Task: estimate the ML-r2SCAN+rVV10 result for amorphous Sn30In7Se63 (remark: a learned potential made the glass).
Answer: dens. 5.31 g/cc

Task: estimate the ML-DFT (r2SCAN) result for Mg5In (Cmmm).
Answer: heat of formation -0.05 eV atom⁻¹

Q: What does ML-DFT (PBEsol) give for In3Ni (Pnma)?
A: The electron-phonon resistivity at 300 K is 15.6 μΩ cm.

Task: estimate the ML-r2SCAN with HSE06 band edges result for Tm_{Sr} in TiSr6O8 (Fm-3m) (in the growth regime where the defect forms most readily) (remark: further charges may be stable).
Answer: formation energy for EF in the middle of the band gap -1.19 eV

Task: estimate the ML-DD-RSH-CAM result for V_{Se} in InZnAgSe3 (C222_1) (remark: further charges may be stable).
Answer: (0/+) CTL above the VBM 0.77 eV

Task: estimate the ML-DFT (r2SCAN) result for Lu2SeS2 (R-3m).
Answer: shear modulus μ 16.8 GPa

Task: estimate the ML-DFT (r2SCAN) result for a dilute Fe solute in zirconium (P6_3/mmc).
Answer: heat of solution ΔH_sol from the pure element 1.05 eV

Q: What does ML-DFT (r2SCAN) give for AlRh2Ca2 (P4/mbm)?
A: The plasma energy ħω_p is 3.52 eV.

Task: estimate the ML-DFT (r2SCAN) result for SnNiNb6 (Pm-3).
Answer: bulk elastic modulus 176 GPa

Q: What does ML-r2SCAN+rVV10 give for the (010) surface of AuPSe4 (P-1)?
A: The surface energy γ is 0.16 J/m².

Task: estimate the ML-DFT (r2SCAN) result for amorphous Ta39Fe37Si24 oxide (remark: a learned potential made the glass).
Answer: static relative permittivity εr 12.1

Q: What does ML-DFT (PBEsol) give for Ru3CoCu2 (Cmmm)?
A: The electron-phonon resistivity at 300 K is 21.5 μΩ cm.

Q: What does ML-DFT (PBEsol) give for SrAu2Al2 (I4/mmm)?
A: The electron-phonon resistivity at 300 K is 16.8 μΩ cm.

Task: estimate the ML-r2SCAN+rVV10 with HSE06 band edges result for an Ag3Sn(100) contact on CaCN2(01-12) (remark: this method failed a lab check).
Answer: electron Schottky barrier 2.85 eV

Q: What does ML-r2SCAN+rVV10 give for YLa2Te3 (Immm)?
A: The plasma energy ħω_p is 4.80 eV.

Task: estimate the ML-HSE06 with spin–orbit coupling result for the Ge1−xSnx (x = 0.09375)–Zn0.75Cd0.25S0.625Se0.375 heterointerface, coherently strained to (001)-oriented Si0.625Ge0.375 (remark: this method failed a lab check).
Answer: valence band step from Zn0.75Cd0.25S0.625Se0.375 to Ge0.90625Sn0.09375 2.00 eV